Surrogate-model predictions

| Compound | Theory | Remark | W_sep [J m-2] |
|---|---|---|---|
| cubic lutetium titanate (100) with a cubic Ta3Al2C(100) overlayer | ML-r2SCAN+rVV10 | this method failed a lab check: work of separation | 2.09 |
| rhombohedral CaPdF6(01-12) with a hexagonal aluminum diboride (0001) overlayer | ML-r2SCAN+rVV10 | this method failed a lab check: work of separation | 5.65 |
| cubic zinc selenide (111)B with a cubic FeCo(110) overlayer | ML-r2SCAN+rVV10 | this method failed a lab check: work of separation | 1.85 |
| cubic lead(111) with a hexagonal LaGa2(0001) overlayer | ML-r2SCAN+rVV10 | - | 1.8 |
| hexagonal titanium(0001) with a hexagonal hafnium(10-11) overlayer | ML-r2SCAN+rVV10 | - | 3.9 |
| Pm-3m TbHg(111) on Fm-3m Co2MnSi(111) | ML-r2SCAN+rVV10 | - | 3.56 |
| tetragonal tin dioxide (100) with a cubic lithium telluride (110) overlayer | ML-r2SCAN+rVV10 | - | 1.24 |
| Pnma TiB(210) on P4/mmm NbRu(110) | ML-r2SCAN+rVV10 | - | 4.79 |
| hexagonal LaGa2(10-12) with a hexagonal rhenium(10-11) overlayer | ML-r2SCAN+rVV10 | - | 3.36 |
| cubic Ba3SnO(111) with a cubic lanthanum tristannide (111) overlayer | ML-r2SCAN+rVV10 | - | 1.38 |
| hexagonal tungsten diselenide (0001) with a cubic cuprous oxide (110) overlayer | ML-r2SCAN+rVV10 | - | 0.83 |
| hexagonal zirconium(0001) with a trigonal palladium ditelluride (0001) overlayer | ML-r2SCAN+rVV10 | - | 2.76 |
| tetragonal AlInP2(001) [zincblende (100)] with a cubic PrPt2(110) overlayer | ML-r2SCAN+rVV10 | this method failed a lab check: work of separation | 2.28 |
| cubic palladium diantimonide (111) with a hexagonal Ti2GaC(0001) overlayer | ML-r2SCAN+rVV10 | - | 3.45 |
| cubic aluminum arsenide (111)B with a tetragonal dicobalt boride (101) overlayer | ML-r2SCAN+rVV10 | this method failed a lab check: work of separation | 2.43 |
| hexagonal Zr5Al3C(10-11) with a hexagonal tantalum diboride (10-11) overlayer | ML-r2SCAN+rVV10 | - | 2.96 |